Machine-learning estimates, not calculations

## Hf0.5Zr0.5O2 in hafnia's polar orthorhombic form, with Hf and Zr in alternate (001) planes, Li on Hf's site next to interstitial F
surrogate HSE06 results
pair binding energy for a Fermi level at the host's own trapped hole's level: 1.15 eV

## zinc-blende ZnSe (F-43m), nearest-neighbor pair of the Se vacancy and Hf in place of one Zn atom
surrogate HSE06 results
remark: shallow levels aren't counted
transition level for +4/+2 relative to the VBM: 0.37 eV

## hexagonal La2O3 (P-3m1), Al-on-La substitution in the first coordination shell of an extra Na atom between lattice sites
estimated HSE06 results
remark: shallow levels aren't counted
+1/0 ionization level above the VBM: 4.78 eV

## bulk 2H-WSe2, Ga on Se's site next to interstitial F
estimated HSE06 results
E_B (neutral): 0.9 eV

## wurtzite AlN (P63mc), Si atom occupying an Al site next to a Cr atom at an interstitial site
ML-predicted HSE06 results
charge-neutral pair binding energy: 1.33 eV

## tungstenite (WS2) (P63/mmc), interstitial H beside P in place of one S atom
ML-predicted HSE06 results
E_B (neutral): 2.85 eV

## BeO (P63mc), +2 state of mobile interstitial Hf, wurtzite
surrogate r2SCAN results
migration energy: 2.18 eV

## crystalline InGaZnO4, with Ga and Zn ordered in rows, nearest-neighbour pair of the Ba-on-Ga substitution and the O vacancy
ML-predicted HSE06 results
defect-pair binding energy for Ba_Ga(0) + v_O(+2) → Ba_Ga–v_O(+2): 1.19 eV

## α-quartz SiO2 (P3221), nearest-neighbor pair of a V_Si vacancy and a B atom occupying a Si site
surrogate HSE06 results
remark: shallow levels aren't counted
-3/-4 level below the conduction band minimum: 1.75 eV

## β-Si3N4 (P63/m), Hf on Si's site next to P on N's site
surrogate HSE06 results
remark: shallow levels aren't counted
thermodynamic +2/+1 level above the valence band: 1.05 eV

## polar orthorhombic HfO2, Li_Hf-Se_O pair
estimated HSE06 results
association energy for Li_Hf(-3) + Se_O(0) → Li_Hf–Se_O(-3): 0.97 eV

## 4H-SiC, Ca_i carrying total charge +2
ML-estimated r2SCAN results
activation energy for migration: 2.22 eV

## Si (Fd-3m), C migration by the vacancy mechanism, diamond-cubic, on Si's site, paired with a vacancy of Si, charge +1
estimated r2SCAN results
rate-limiting migration barrier: 2.73 eV

## tetragonal SrTiO3, germanium in place of one strontium atom paired with a germanium atom occupying a titanium site
ML-predicted HSE06 results
fixed-charge binding energy (q = -2): -0.05 eV

## wurtzite ZnO, complex of a hydrogen atom at an interstitial site and a sodium interstitial
estimated HSE06 results
remark: shallow levels aren't counted
transition level above valence band (+2/0): 2.52 eV

## ZnS (F-43m), vacancy-mediated Cu_Zn (V_Zn partner), q = -2, zinc-blende
ML-predicted r2SCAN results
migration barrier: 1.28 eV